Estimates, from a fitted model

For each compound: ML-estimated elastic constant C12 [GPa]; ML-estimated highest optical phonon frequency [cm⁻¹]; ML-estimated atomic volume [Å³/atom]; ML-estimated elastic modulus [gigapascals]; ML-estimated formation enthalpy per atom [eV/atom]
Ho3Te2Na3O12 71 755 12.86 150 -2.6
Ag0.92Au0.08 intermetallic 91 169 17.02 90 -0.01
vanadium digermanide (P6/mmm) 52 289 14.91 250 -0.17
LaNi intermetallic 45.9 154 22.9 39 -0.27
ZrC0.752N0.188 112 581 12.99 420 -1.3
PtNi2 intermetallic 173 263 12.45 220 -0.09
Co0.02Ni0.98 intermetallic 152 297 10.93 220 -0.01
RbTl18S3I12Br 11.5 186 36.7 19 -0.64
Ni0.08Yb0.92 intermetallic 16.6 141 36.3 28 -0.10
lanthanum yttrium antimonide La0.99Y0.01Sb 17.6 135 34.1 80 -1.4
Rb9Tb3PBr23 8.1 275 36.1 16 -1.9
Al0.91Zn0.09 intermetallic 49.0 317 16.84 90 -0.05
Zn2Si 47.4 263 17.36 130 -0.06
BaCa0.16Nb0.84O3 83 806 14.30 180 -3.2
Sr(HO)2 29.1 3942 11.96 48 -2.0
cesium silver bismuth fluoride Cs2AgBiF6 34.8 440 20.3 39 -2.4
strontium yttrium fluoride Sr0.53Y0.09F2.47 29.3 618 15.14 34 -2.7
manganese iron gallium oxide Mn0.02Fe0.98Ga2O4 163 732 10.59 190 -2.1
In4Te3As2S8 12.6 370 27.1 31 -0.43
AlFO 103 787 9.65 260 -3.7
Fe0.39Ni0.61 intermetallic 143 289 11.42 200 -0.08
YFe1.07Zr0.93 49.7 225 21.4 70 -0.11
CaCu 28.4 196 25.1 37 -0.10
Se6S 6.4 358 27.1 25 0.01